Estimates, from a fitted model

For each compound: ML-estimated formation enthalpy [eV/atom]; ML-estimated thermal conductivity [W/(m K)]; ML-estimated volume per atom [Å³ per atom]; ML-estimated highest phonon frequency [meV]; ML-estimated modulus of compression [GPa]
SbP3O9, -2.17 2.36 13.45 156 34.2
K3DyCl6, -2.42 1.18 31.0 33.4 16.8
aluminum monoiodide (AlI), -0.49 1.79 32.6 35.2 17.5
scandium silicide (Sc3Si2), -0.92 4.14 19.33 46.4 94
bromine trichloride (BrCl3), -0.15 1.06 28.9 57.4 7.0
Zn(GaH4)2, 0.05 3.23 13.26 271 10.9
In2Rh, -0.41 31.5 19.42 26.4 109
gadolinium copper cobalt oxide (GdCu0.06Co0.94O2.968), -2.58 5.1 10.65 82.0 177
Ca(AlCl4)2, -2.09 0.98 28.3 60.6 13.2
yttrium arsenide (Y3As2), -1.43 3.78 24.9 28.4 79
scandium iodide (ScI3), -1.40 1.24 38.3 30.7 13.9
cesium lithium tin chloride (Cs2LiSnCl6), -1.85 0.54 28.8 37.4 17.8
ZrZn3 intermetallic, -0.36 39.5 16.53 27.5 100
Br6HfNa2, -1.76 0.74 30.8 29.7 13.6
MnSn13 intermetallic, -0.05 16.4 25.9 19.5 52
Cd3V2O8, -1.99 2.73 12.93 109 100
LaH6C3O9, -1.53 1.82 10.53 381 30.9
AgNi intermetallic, 0.15 85 13.91 29.0 135
Si3Sn, 0.03 29.5 23.0 59.4 79
Cs6Ge10Te8Se5, -0.56 0.52 34.1 30.0 17.7
aluminum molybdenum oxide (Al6Mo10O39), -2.34 4.47 14.79 127 37.8
NaGa2 intermetallic, -0.16 23.7 20.8 27.4 40.5
zirconium hafnium carbide (Zr0.75Hf0.25C0.96), -1.08 31.3 13.08 70.4 224
Al3Ru2 intermetallic, -0.72 59 13.65 48.5 189
rubidium hafnium bromide (Rb2HfBr6), -1.93 0.60 33.9 27.4 13.5
KFe(SeO4)2 [C2/m], -1.21 2.80 14.73 118 34.2
DyBrS, -2.29 2.11 28.7 36.6 26.6
RbSbO3, -1.84 3.89 16.20 88.6 68
MgAl2Ga, -0.12 70 18.00 35.9 62
NaRhH2CO5, -1.36 3.09 10.07 331 58
lutetium molybdate (Lu2Mo3O12), -2.58 2.75 15.47 120 53
BaNb2F12, -3.45 1.21 14.98 90.3 22.1